# A fitted model's guesses for known or invented materials (not simulated directly)

Formula; Symmetry; Functional; Remark; Highest Γ-point phonon frequency [cm⁻¹]
La₃FePb₂O₈; #1; ML-r2SCAN+U; without LO-TO splitting; 613
CaCu₂MgGeSe₄; #156; ML-r2SCAN+rVV10; without LO-TO splitting; 288
NbInIrRuO₈; #109; ML-r2SCAN; without LO-TO splitting; 783
Mg₂TaNi₃Sb₃; #9; ML-r2SCAN; without LO-TO splitting; 282
AlC₃N₅; #59; ML-r2SCAN; without LO-TO splitting; 2378
MnBe12Ni4HO18; P1; ML-r2SCAN+U+rVV10; without LO-TO splitting; 1242
ZrNi₃P₂; #12; ML-r2SCAN; without LO-TO splitting; 422
Ti₄SiN₃; #194; ML-r2SCAN; without LO-TO splitting; 602
Na2CrTe2; Pnnm; ML-r2SCAN; without LO-TO splitting; 237
Bi3Al5O12; Ia-3d; ML-r2SCAN; without LO-TO splitting; 821
Cu₂BeGeSe₄; #121; ML-r2SCAN; without LO-TO splitting; 478
CdGa2S4; I-42m; ML-r2SCAN; without LO-TO splitting; 364